These calculated values have been blurred a little, so none is exact.

With the approximate r2SCAN+rVV10 with HSE06 band edges functional, the hole barrier from the lower sheet into the upper for the MgBr2/MoSTe vdW heterojunction (remark: this method failed a lab check: barrier for holes) works out to 2.8 eV.
The predicted binding energy (positive if they attract) (In_Si(-1) + Se_Si(+1) → In_Si–Se_Si(0)) for substitutional indium complexed with substitutional selenium in silicon (Si), using approximate DFT-r2SCAN, is 1.1 eV.
[approximate DFT-HSE06] The binding energy (positive if they attract) (C_Si(0) + Cu_i(+1) → C_Si–Cu_i(+1)) for substitutional carbon complexed with interstitial copper in silicon (Si) is -0.37 eV.
We report the approximate r2SCAN (Ansatz, on a learned potential's structure, coarse mesh) segregation energy per defect for a Σ5(310) grain boundary in Cu (structure 2) with C at interstitial site 2 as about -0.44 eV.
Within the approximate r2SCAN+rVV10 with HSE06 band edges approximation, the electron barrier from the lower sheet into the upper for MoO3 on ZrSSe (remark: unreliable, as it has next to no gap) takes the value -0.8 eV.
Checked the approximate DFT-r2SCAN upper bound on the migration barrier (in all three dimensions) for Cl_i diffusion in tetragonal zirconia (No. 137, q = +1) (remark: r2SCAN's barrier changed by -1.27 eV from the smaller supercell to the larger, so it may not be converged in the cell's size; With this defect the whole of the smaller supercell can distort from the tetragonal structure, and fall in r2SCAN by 1.2 eV) and got about 2.0 eV.
This section concerns a sulfur substitutional on phosphorus complexed with interstitial hydrogen in indium phosphide (InP), whose metastable transition level above valence band (+1/0) in approximate DFT-r2SCAN is about 0.3 eV.
Modelling a substitutional Sn impurity (Ge or Si site) at the Ge-on-Si(001) interface (sheet concentration of 0.84×10¹⁴ atoms/cm²) with approximate DFT-r2SCAN, one finds that the segregation energy (from the interior of Ge) is -0.03 eV.
The binding energy (positive if they attract) (Fermi level at the valence band's top) that approximate DFT-HSE06 assigns to a gallium substitutional on zinc complexed with an indium substitutional on zinc in zinc oxide (ZnO) is -0.5 eV.
